README: all listed values are machine-learned estimates of what the stated method would give and should not be cited as calculations or measurements. Some random noise has been added.

The estimated r2SCAN meta-GGA data give the solute segregation energy (energy with the dopant at its preferred interface site less that with it in the semiconductor) for one iron atom in an interstitial position at the interface that SiGe (110) forms with ScGa (remark: an idealized interface) as about -2.79 eV.
Here the dopant segregation energy (positive if the dopant prefers the semiconductor interior to every interface site) for one zirconium atom in an interstitial position at the buried interface of Zr2Ag (relaxed from COD 1509570)-covered Si (001) (remark: an idealized interface) is given by estimated r2SCAN meta-GGA as -2.4 eV.
The estimated r2SCAN meta-GGA dopant segregation energy for boron on a host lattice site at the boundary between SiGe (001) and a film of FeB4 (remark: an idealized interface) is about -0.8 eV.
In the case of PdGe on Ge (001) with a single ruthenium interstitial at the interface (remark: an idealized interface), the minimum segregation energy (interface minus semiconductor interior, at the most favourable site) from estimated r2SCAN meta-GGA is about -2.11 eV.
Method: estimated r2SCAN meta-GGA; property: interfacial segregation energy (energy at the preferred interface site, taking the semiconductor interior as zero); structure: aluminum on a host lattice site placed at the Eu-on-Si (001) interface (remark: an idealized interface); value: -1.1 eV.
For the interface segregation energy for one tantalum atom in an interstitial position at the buried interface of Ca5Ge3-covered Si (001) (remark: an idealized interface), the estimated r2SCAN meta-GGA value is about -1.45 eV.
Estimated r2SCAN meta-GGA dopant segregation energy (best interface site relative to the semiconductor interior, negative if the interface is preferred) for one gallium atom in place of a host Si atom at an interface site in the ScNiGa2 (relaxed from COD 1522446)/Si (001) stack (remark: an idealized interface): -1.26 eV.
The estimated r2SCAN meta-GGA data give the segregation energy (dopant energy at the best interface site minus that inside the semiconductor) for one aluminum atom in place of a host Si atom at the interface between ZrAs and Si (111) (remark: an idealized interface) as about -1.0 eV.
Within the estimated r2SCAN meta-GGA approximation, the segregation energy per atom (most stable interface position minus a position inside the semiconductor) for an interstitial scandium atom at the SiGe (001) face beneath a layer of Er5Si3 (remark: an idealized interface) takes the value -2.7 eV.
The entry for phosphorus at a site normally held by Si at the interface of amorphous Zr0.7La0.3O1.85 on Si (001) (remark: an idealized interface; a learned potential made the glass) records the estimated r2SCAN meta-GGA segregation energy (negative when the best interface site is more stable than a site inside the semiconductor) as -0.3 eV.
Using estimated r2SCAN meta-GGA, we find that the best-site segregation energy (interface minus semiconductor interior) for an interstitial hafnium atom at the interface of Sn on Si (001) (remark: an idealized interface) is -2.1 eV.
Question: For an interface between TiCr2 and Si (111) containing one chromium atom in an interstitial position (remark: an idealized interface), what is the segregation energy (best interface site versus semiconductor bulk, negative values favour pile-up) in estimated r2SCAN meta-GGA? Answer: -2.8 eV.
